Neural-network predictions (not first-principles results).

ML-r2SCAN+rVV10 predicts that a Zr3Al3C5 (0001)/CuAl (11-2) stack has a contact potential difference Φ(Zr3Al3C5) − Φ(CuAl) of -1.5 eV.

ML-r2SCAN+rVV10 gives a HoHg (110)/RuB2 (001) stack a contact potential difference Φ(HoHg) − Φ(RuB2) of 0.0 eV.

ML-r2SCAN+rVV10 gives Fm-3m YSe(100) on P63/mmc Os(0001) a contact potential difference Φ(YSe) − Φ(Os) of -2.8 eV.

ML-r2SCAN+rVV10 gives P42/mnm RuO2(110) on Fm-3m ZrSi(100) a contact potential difference Φ(RuO2) − Φ(ZrSi) of 1.4 eV.